Neural-network predictions for real and hypothetical materials (not first-principles results).

crystal & method & remark & result \\
\hline
melt-quenched amorphous Al-Ta-Ge-O (cation ratio Al:Ta:Ge = 49:39:12) & ML-hybrid DFT (HSE06) & a learned potential made the glass & predicted energy gap including band tails 4.91 eV \\
amorphous As10Ge3Te87 & ML-r2SCAN+D3 & a learned potential made the glass & predicted band gap (tail states excluded) 0.86 eV \\
amorphous Si75Ta21Sc4 oxynitride with 35% N & ML-DFT (r2SCAN) & a learned potential made the glass & predicted energy gap including band tails 2.46 eV \\
melt-quenched amorphous germanium-silicon-selenium-sulfur (32 at.% Ge, 20 at.% Si, 33 at.% Se and 15 at.% S) & ML-r2SCAN+D3 & a learned potential made the glass & predicted band gap (tail states excluded) 1.59 eV \\
melt-quenched amorphous germanium-silicon-tellurium-sulfur (24 at.% Ge, 18 at.% Si, 19 at.% Te and 39 at.% S) & ML-r2SCAN+D3 & a learned potential made the glass & predicted band gap (tail states excluded) 1.67 eV \\
melt-quenched amorphous Al-doped SiO$_2$ (4 cation % Al) & ML-hybrid DFT (HSE06) & a learned potential made the glass & predicted energy gap including band tails 6.26 eV \\
melt-quenched amorphous (La$_{0.47}$Y$_{0.32}$Sc$_{0.21}$)$_2$O$_3$ & ML-DFT (r2SCAN) & a learned potential made the glass & predicted energy gap including band tails 3.87 eV \\
amorphous S17Si9Se74 & ML-r2SCAN+D3 & a learned potential made the glass & predicted band gap (tail states excluded) 1.81 eV \\